Task: estimate the ML-r²SCAN+rVV10 with HSE06 band edges result for Bi₂Te₃(0001) [R-3m] grown on Ca₃SiO(110) [Pnma].
Answer: ΔE_v (film relative to the substrate) -1.15 eV

Q: What does ML-r²SCAN+rVV10 with HSE06 band edges give for NdOCl(001) [P4/nmm] grown on Nb₂O₅(100) [C2/c] (remark: 4f levels left out)?
A: The ΔE_v (film relative to the substrate) is 0.60 eV.

Task: estimate the ML-r²SCAN+rVV10 with HSE06 band edges result for CaSnO₃(0001) [R-3] grown on AgCoO₂(0001) [P6₃/mmc].
Answer: ΔE_v (film relative to the substrate) -2.46 eV

Q: What does ML-r²SCAN+rVV10 with HSE06 band edges give for HfPdSn(100) [F-43m] grown on GaSb(100) [F-43m]?
A: The ΔE_v (film relative to the substrate) is -0.17 eV.

Q: What does ML-r²SCAN+rVV10 with HSE06 band edges give for TmNiSb(100) [F-43m] grown on P(010) [Cmce] (remark: 4f levels left out)?
A: The ΔE_v (film relative to the substrate) is 0.03 eV.

Task: estimate the ML-r²SCAN+rVV10 with HSE06 band edges result for K₃P(0001) [P6₃/mmc] grown on BaMg₂Bi₂(10-11) [P-3m1].
Answer: ΔE_v (film relative to the substrate) -0.53 eV

Q: What does ML-r²SCAN+rVV10 with HSE06 band edges give for MgPSe₃(0001) [R-3] grown on Ta₃N₅(001) [Cmcm]?
A: The ΔE_v (film relative to the substrate) is -1.76 eV.

Task: estimate the ML-r²SCAN+rVV10 with HSE06 band edges result for Al₂O₃(100) [C2/m] grown on CuNbO₃(110) [C2/m].
Answer: ΔE_v (film relative to the substrate) -1.62 eV

Q: What does ML-r²SCAN+rVV10 with HSE06 band edges give for MoTe₂(0001) [P6₃/mmc] grown on Al₂O₃(01-12) [R-3c]?
A: The ΔE_v (film relative to the substrate) is 2.92 eV.

Q: What does ML-r²SCAN+rVV10 with HSE06 band edges give for CuI(100) [F-43m] grown on In₂O₃(100) [Ia-3]?
A: The ΔE_v (film relative to the substrate) is 2.47 eV.

Q: What does ML-r²SCAN+rVV10 with HSE06 band edges give for SrF₂(110) [Fm-3m] grown on LaCuOSe(102) [P4/nmm]?
A: The ΔE_v (film relative to the substrate) is -5.49 eV.

Task: estimate the ML-r²SCAN+rVV10 with HSE06 band edges result for BaO₂(001) [I4/mmm] grown on GaAs(111)B [F-43m].
Answer: ΔE_v (film relative to the substrate) -1.82 eV

Task: estimate the ML-r²SCAN+rVV10 with HSE06 band edges result for AlAsO₄(0001) [P3₁21] grown on Ta₂O₅(100) [C2/c].
Answer: ΔE_v (film relative to the substrate) -0.94 eV

Task: estimate the ML-r²SCAN+rVV10 with HSE06 band edges result for KCl(110) [Fm-3m] grown on TiO₂(100) [P4₂/mnm].
Answer: ΔE_v (film relative to the substrate) -0.17 eV

Task: estimate the ML-r²SCAN+rVV10 with HSE06 band edges result for TiO₂(101) [P4₂/mnm] grown on BaSnO₃(100) [Pm-3m].
Answer: ΔE_v (film relative to the substrate) 0.82 eV

Task: estimate the ML-r²SCAN+rVV10 with HSE06 band edges result for RbAu(110) [Pm-3m] grown on RbBr(110) [Fm-3m].
Answer: ΔE_v (film relative to the substrate) 3.44 eV

Task: estimate the ML-r²SCAN+rVV10 with HSE06 band edges result for La₂O₂S(01-11) [P-3m1] grown on Ge(110) [Fd-3m], coincidence cell 2.
Answer: ΔE_v (film relative to the substrate) -2.63 eV

Task: estimate the ML-r²SCAN+rVV10 with HSE06 band edges result for LaOS(201) [Cmce] grown on ZnSb₂O₆(100) [P4₂/mnm].
Answer: ΔE_v (film relative to the substrate) 2.91 eV

Task: estimate the ML-r²SCAN+rVV10 with HSE06 band edges result for P-421m BaS3(100) on Fm-3m Tl2PtCl6(100).
Answer: ΔE_v (film relative to the substrate) 1.26 eV

Task: estimate the ML-r²SCAN+rVV10 with HSE06 band edges result for InAs(110) [F-43m] grown on MgPdF₆(01-12) [R-3].
Answer: ΔE_v (film relative to the substrate) 3.34 eV

Task: estimate the ML-r²SCAN+rVV10 with HSE06 band edges result for SrZnF₄(101) [I4₁/a] grown on HfO₂(001) [Pbca], coincidence cell 3.
Answer: ΔE_v (film relative to the substrate) -1.61 eV

Task: estimate the ML-r²SCAN+rVV10 with HSE06 band edges result for P4/nmm TmOI(001) on P42/mnm SnO2(100), fit 2 (remark: 4f levels left out).
Answer: ΔE_v (film relative to the substrate) 2.43 eV

Q: What does ML-r²SCAN+rVV10 with HSE06 band edges give for LaYO₃(110) [Pnma] grown on CdBr₂(0001) [P6₃mc]?
A: The ΔE_v (film relative to the substrate) is 2.26 eV.

Q: What does ML-r²SCAN+rVV10 with HSE06 band edges give for La₂Hf₂O₇(110) [Fd-3m] grown on LaAlO₃(10-14) [R-3c]?
A: The ΔE_v (film relative to the substrate) is 0.33 eV.